Properties predicted by machine learning (not first-principles results)

At the ML-HSE06 hybrid DFT level, Dy$_{\mathrm{Cd}}$ in CdSiAsP (I2$_{1}$2$_{1}$2$_{1}$, no. 24) (remark: further charges may be stable; 4f levels left out) shows a transition level ε(+/0) measured from the VBM of 1.76 eV.

At the ML-DD-RSH-CAM level, Cr$_{\mathrm{Cu}}$ in Cu$_{2}$SiTe$_{2}$S (Cmc2$_{1}$, no. 36) (remark: further charges may be stable) shows a transition level ε(+/0) measured from the VBM of 0.57 eV.

According to ML-DD-RSH-CAM, Pb$_{\mathrm{O}}$ in Ru$_{2}$PbO$_{6}$ (P$\bar{3}$1m, no. 162) (remark: further charges may be stable) has a transition level ε(+/0) measured from the VBM of 1.20 eV.

At the ML-r2SCAN with HSE06 band edges level, Br$_{\mathrm{O}}$ in cobalt indate (Fd$\bar{3}$m, no. 227) (remark: further charges may be stable) shows a transition level ε(+/0) measured from the VBM of 2.50 eV.

According to ML-DD-RSH-CAM, vanadium incorporated on the Ge sublattice in ordered Ge$_{0.9}$Si$_{0.1}$ (Cmcm, no. 63) (remark: further charges may be stable) has a transition level ε(+/0) measured from the VBM of 0.01 eV.

At the ML-DD-RSH-CAM level, Ir$_{\mathrm{In}}$ in IGZO (R3m, no. 160) (remark: further charges may be stable) shows a transition level ε(+/0) measured from the VBM of 2.78 eV.

At the ML-r2SCAN+rVV10 with HSE06 band edges level, interstitial H in MgCd2Se3 (Imm2) (remark: further charges may be stable) shows a transition level ε(+/0) measured from the VBM of 1.77 eV.

At the ML-HSE06 hybrid DFT level, Fe on N's site in Li16Nb2ON8 (R-3) (remark: further charges may be stable) shows a transition level ε(+/0) measured from the VBM of 1.89 eV.